# Properties predicted by machine learning for possibly hypothetical materials

tetragonal SbGd₂S₄ (space group P4/nnc, #126) by ML-r2SCAN meta-GGA (remark: without LO-TO splitting) -> highest Γ-point phonon frequency 336 cm⁻¹
triclinic ordered Mg₄Zn₁.₅Hg₁.₅Sc₂S₁₀ (space group P1̄, #2) by ML-r2SCAN meta-GGA (remark: without LO-TO splitting) -> highest Γ-point phonon frequency 394 cm⁻¹
LaCrAs3 (space group Pnma) by ML-r2SCAN meta-GGA (remark: without LO-TO splitting) -> highest Γ-point phonon frequency 271 cm⁻¹
monoclinic ZrTi₂B₆W₅O₂₃ (space group Cc, #9) by ML-r2SCAN+U (remark: without LO-TO splitting) -> highest Γ-point phonon frequency 1296 cm⁻¹